Formula; Theory; Remark; Ideal work of separation [J m⁻²]
tetragonal Ba₃SiO₅(110) deposited on trigonal SrMg₂As₂(0001); ML-r2SCAN+rVV10; this method failed a lab check; 1.2
tetragonal TiAl(101) deposited on SiO₂(110) [I4̄2d]; ML-r2SCAN+rVV10; this method failed a lab check; 2.2
cubic SrTiO₃(100) deposited on monoclinic ZrSe₃(001); ML-r2SCAN+rVV10; this method failed a lab check; 0.4
orthorhombic ZnSiN₂(120) deposited on orthorhombic BaB₂Se₆(001); ML-r2SCAN+rVV10; this method failed a lab check; 0.6
TiSi₂(010) [Cmcm] deposited on NaCl-type KI(110); ML-r2SCAN+rVV10; this method failed a lab check; 0.5
face-centered cubic Pt(100) deposited on cubic HoTl(100), coincidence cell 4; ML-r2SCAN+rVV10; this method failed a lab check; 5.5
cubic ScPd₃(111) deposited on tetragonal CuAlS₂(101); ML-r2SCAN+rVV10; this method failed a lab check; 1.7
Chevrel-phase Mo₃Te₄(011̄2) deposited on cubic ZnTe(110), coincidence cell 2; ML-r2SCAN+rVV10; this method failed a lab check; 0.3
Pnma SrNbO3(010) on I4/m Nb5Se4(110); ML-r2SCAN+rVV10; this method failed a lab check; 1.5
CsCl-type ErMg(111) deposited on tetragonal CuInSe₂(110); ML-r2SCAN+rVV10; this method failed a lab check; 2.8
rhombohedral PdCoO₂(011̄5) deposited on monoclinic VS₄(111̄); ML-r2SCAN+rVV10; this method failed a lab check; 1.4
hexagonal TaS₂(0001) deposited on tetragonal Sr₂ZnN₂(001); ML-r2SCAN+rVV10; this method failed a lab check; 1.2
cubic ZnSe(110) deposited on cubic Y₂O₃(110); ML-r2SCAN+rVV10; this method failed a lab check; 1.1
hexagonal C(0001) deposited on A15 W(100); ML-r2SCAN+rVV10; this method failed a lab check; 1.1
trigonal Ti₂O(011̄1) deposited on rhombohedral CdCl₂(0001); ML-r2SCAN+rVV10; this method failed a lab check; 0.8
MgCu2-type HfMo₂(100) deposited on PrOS(110) [Cmce]; ML-r2SCAN+rVV10; this method failed a lab check; 3.2